Surrogate-model predictions for materials that may not exist (not first-principles results):

* CaHfO3/Y0.5Bi0.5Ga0.75Lu0.25O3 heterojunction, (001) orientation, at the in-plane lattice constant of KTaO3: an ML model of a dielectric-dependent hybrid + spin-orbit coupling (remark: this method failed a lab check) hole barrier from the first layer into the second -1.4 eV
* AgZn2AlSe4 (space group I-42m), (102) surface plane: ML-DFT-r2SCAN ionization energy 5.9 eV